Machine-learning estimates, not calculations

Y(0001) on Si3N4(10−10) (α-silicon nitride structure)
functional: ML-r2SCAN+rVV10
remark: this method failed its lab check
separation work: 3.57 J/m2

Au(111) on N-ended Ti3AlN(001) (antiperovskite structure)
functional: ML-r2SCAN+rVV10
remark: this method has passed no lab check, and failed one on pairs that react
separation work: 2.57 J/m2

GaP (100) with a KrF<sub>2</sub> (101) overlayer
functional: ML-r2SCAN+rVV10
ideal work of separation (W<sub>sep</sub>): 3.22 J/m2

Sr<sub>2</sub>Nb<sub>5</sub>O<sub>9</sub> (001) with a TiAl (101) overlayer
functional: ML-r2SCAN+rVV10
ideal work of separation (W<sub>sep</sub>): 1.84 J/m2

RuAl<sub>2</sub> (111) with a TaRu (101) overlayer
functional: ML-r2SCAN+rVV10
remark: this method failed a lab check: work of separation
ideal work of separation (W<sub>sep</sub>): 3.44 J/m2

Im-3m Li(110) on 4H SiC(10-10)
functional: ML-r2SCAN+rVV10
remark: this method failed a lab check: work of separation
ideal work of separation (W<sub>sep</sub>): 2.72 J/m2

I-43d Sc4C3(100) on Pnna GeAsSe(001)
functional: ML-r2SCAN+rVV10
ideal work of separation (W<sub>sep</sub>): 1.56 J/m2

P-3m1 Ni2In3(10-10) on Cmcm Ca3VN3(010)
functional: ML-r2SCAN+rVV10
remark: this method failed a lab check: work of separation
ideal work of separation (W<sub>sep</sub>): 1.34 J/m2

AlO<sub>2</sub>H (100) with a CdBr<sub>2</sub> (0001) [4H polytype] overlayer
functional: ML-r2SCAN+rVV10
ideal work of separation (W<sub>sep</sub>): 0.2 J/m2

hexagonal NbN (10-11) with a Zr<sub>3</sub>Al<sub>3</sub>C<sub>5</sub> (0001) overlayer
functional: ML-r2SCAN+rVV10
ideal work of separation (W<sub>sep</sub>): 2.86 J/m2

PrAlO<sub>3</sub> (01-12) with a ScRh<sub>3</sub> (100) overlayer
functional: ML-r2SCAN+rVV10
remark: this method failed a lab check: work of separation
ideal work of separation (W<sub>sep</sub>): 1.96 J/m2

TiSi<sub>2</sub> (001) [Cmcm] with an Ir<sub>2</sub>P (111) overlayer
functional: ML-r2SCAN+rVV10
ideal work of separation (W<sub>sep</sub>): 3.94 J/m2

P-3m1 Zr5Te6(11-20) on Cmcm ScSi(010)
functional: ML-r2SCAN+rVV10
ideal work of separation (W<sub>sep</sub>): 1.69 J/m2

HoHg (111) with a NbAs (101) overlayer
functional: ML-r2SCAN+rVV10
ideal work of separation (W<sub>sep</sub>): 2.74 J/m2

R-3m RbNdS2(10-14) on P-3m1 MgBr2(0001)
functional: ML-r2SCAN+rVV10
ideal work of separation (W<sub>sep</sub>): 0.22 J/m2

Mo<sub>3</sub>Ga (110) with a MnPd (110) overlayer
functional: ML-r2SCAN+rVV10
ideal work of separation (W<sub>sep</sub>): 4 J/m2